Estimates from a network trained on simulations for possibly hypothetical materials (not first-principles results)

rhombohedral GaSe2Sn (R-3m, #166), V_Ga[0] by ML-r2SCAN => change of the net moment by a vacancy 0.00 μB
rhombohedral InNi2O6Sn (R3, #146), V_O[0] by ML-r2SCAN => change of the net moment by a vacancy 0.63 μB
rhombohedral GaIn3Nb4O16 (R3m, #160), V_O[0] by ML-r2SCAN => change of the net moment by a vacancy 0.00 μB
orthorhombic Al3Rh4Zn (Pmmm, #47), V_Zn[0] by ML-r2SCAN => change of the net moment by a vacancy 0.00 μB
ZnMgZr2O6 (C2/c), neutral O vacancy by ML-r2SCAN+U => change of the net moment by a vacancy 0.00 μB
tetragonal GaRuSc (P4122, #91), V_Ga[0] by ML-r2SCAN => change of the net moment by a vacancy 0.00 μB
triclinic InLa2LiNiO12Ti3 (P-1, #2), V_O[0] by ML-r2SCAN => change of the net moment by a vacancy 0.00 μB
Cu4O3(O2) (P-4m2), neutral O vacancy by ML-r2SCAN => change of the net moment by a vacancy 0.00 μB
CsNbSiO5 (C2/c), neutral O vacancy by ML-HSE06 => change of the net moment by a vacancy 0.01 μB
Ni2FeWO6 (I4/m), neutral O vacancy by ML-r2SCAN => change of the net moment by a vacancy 0.00 μB
Sr4ZnAl (P4/mmm), neutral Sr vacancy by ML-r2SCAN => change of the net moment by a vacancy 0.01 μB
tetragonal MoO4Zr (I41/amd, #141), V_O[0] by ML-r2SCAN => change of the net moment by a vacancy 0.68 μB